Provenance: each value below was estimated by a machine-learned model emulating the named method, and none was calculated or measured. Some random noise has been added.

Modelling the Ta(110)/ZrO2-ended BaZrO3(001) (cubic perovskite structure) stack with C at 1/4 monolayer coverage between the layers (remark: not checked against measurements) with estimated r2SCAN, one finds that the relaxed separation work is about 1.4 J/m2.
The value we adopt for the estimated r2SCAN+rVV10 relaxed film-substrate work of separation of the Bi(0001)/VC(001) (rock salt structure) stack with C at a coverage of 2/3 ML between the layers (remark: this method has passed no lab check, and failed one on pairs that react) is 0.64 J/m².
For the pair binding energy (energy of the isolated neutral defects minus that of the neutral pair) of one S atom in an interstitial position immediately neighbouring substitutional Sr on the Ge site in germanium, estimated HSE06 yields 1.91 eV.
Property: interstitial binding energy (relative to the existing neutral cluster and a distant neutral interstitial, positive if bound); system: the defect in Ge made by adding interstitial Fe to a vacancy with one Mg on neighbouring lattice sites; estimated HSE06 value: 2.1 eV.
As for the C-on-Sb substitution in the first coordination shell of substitutional Cd on the Ga site in zinc-blende GaSb, the pairing energy (isolated neutral defects minus neutral pair, positive if bound) with estimated HSE06 comes out at 0.8 eV.
